InSnGeOx glass (In:Sn:Ge = 68:25:7); ML-r2SCAN+rVV10 (remark: a learned potential made the glass); average distance between bonded atoms: 2.117 Å
amorphous Si73Mg14V13 oxynitride with 47% N; ML-r2SCAN+rVV10 (remark: a learned potential made the glass); average distance between bonded atoms: 1.807 Å
HfSiPbZrOx glass (Hf:Si:Pb:Zr = 54:22:12:12); ML-r2SCAN+rVV10 (remark: a learned potential made the glass); average distance between bonded atoms: 2.081 Å
amorphous Si81Al13Cr6 oxide; ML-r2SCAN+rVV10 (remark: a learned potential made the glass); average distance between bonded atoms: 1.655 Å
Si-W-La-O-N glass (cation ratio Si:W:La = 84:9:7, N/(N+O) = 0.52); ML-r2SCAN+rVV10 (remark: a learned potential made the glass); average distance between bonded atoms: 1.840 Å
Si-Ca-B-O-N glass (cation ratio Si:Ca:B = 56:30:14, N/(N+O) = 0.39); ML-r2SCAN+rVV10 (remark: a learned potential made the glass); average distance between bonded atoms: 1.968 Å
Al-Ti-O-N glass (cation ratio Al:Ti = 83:17, N/(N+O) = 0.05); ML-r2SCAN+rVV10 (remark: a learned potential made the glass); average distance between bonded atoms: 1.839 Å
ZrBiTiOx glass (Zr:Bi:Ti = 43:36:21); ML-r2SCAN+rVV10 (remark: a learned potential made the glass); average distance between bonded atoms: 2.154 Å
Ga–Te–S glass (36 at.% Ga, 30 at.% Te and 34 at.% S); ML-r2SCAN+rVV10 (remark: a learned potential made the glass); average distance between bonded atoms: 2.468 Å
amorphous Hf61C39 oxynitride with 42% N; ML-r2SCAN+rVV10 (remark: a learned potential made the glass); average distance between bonded atoms: 1.994 Å
In–Ge–Sb–Se glass (5 at.% In, 29 at.% Ge, 12 at.% Sb and 54 at.% Se); ML-r2SCAN+rVV10 (remark: a learned potential made the glass); average distance between bonded atoms: 2.547 Å
Ga–Ge–As–Se glass (26 at.% Ga, 16 at.% Ge, 31 at.% As and 27 at.% Se); ML-r2SCAN+rVV10 (remark: a learned potential made the glass); average distance between bonded atoms: 2.470 Å
Hf-Sn-O-N glass (cation ratio Hf:Sn = 64:36, N/(N+O) = 0.41); ML-r2SCAN+rVV10 (remark: a learned potential made the glass); average distance between bonded atoms: 2.152 Å
glassy Ti–Ta–Si (57 at.% Ti, 18 at.% Ta and 25 at.% Si); ML-DFT (r2SCAN) (remark: a learned potential made the glass); average distance between bonded atoms: 2.856 Å
Ge–Te–S glass (24 at.% Ge, 55 at.% Te and 21 at.% S); ML-r2SCAN+rVV10 (remark: a learned potential made the glass); average distance between bonded atoms: 2.553 Å
NbYSiOx glass (Nb:Y:Si = 53:40:7); ML-r2SCAN+rVV10 (remark: a learned potential made the glass); average distance between bonded atoms: 2.116 Å
amorphous Ge35In5Te60; ML-r2SCAN+rVV10 (remark: a learned potential made the glass); average distance between bonded atoms: 2.728 Å
In–As–Se glass (19 at.% In, 15 at.% As and 66 at.% Se); ML-r2SCAN+rVV10 (remark: a learned potential made the glass); average distance between bonded atoms: 2.589 Å
Ge–Sb–Te–Se glass (35 at.% Ge, 15 at.% Sb, 7 at.% Te and 43 at.% Se); ML-r2SCAN+rVV10 (remark: a learned potential made the glass); average distance between bonded atoms: 2.560 Å
amorphous Si82La11Co7 oxide; ML-r2SCAN+rVV10 (remark: a learned potential made the glass); average distance between bonded atoms: 1.781 Å
ZrTaSiOx glass (Zr:Ta:Si = 49:32:19); ML-r2SCAN+rVV10 (remark: a learned potential made the glass); average distance between bonded atoms: 2.008 Å
amorphous Zn67Sn18Ni15 oxide; ML-r2SCAN+rVV10 (remark: a learned potential made the glass); average distance between bonded atoms: 2.016 Å
NbLuOx glass (Nb:Lu = 59:41); ML-r2SCAN+rVV10 (remark: a learned potential made the glass); average distance between bonded atoms: 2.097 Å
LaSiHfAlOx glass (La:Si:Hf:Al = 57:19:18:6); ML-r2SCAN+rVV10 (remark: a learned potential made the glass); average distance between bonded atoms: 2.289 Å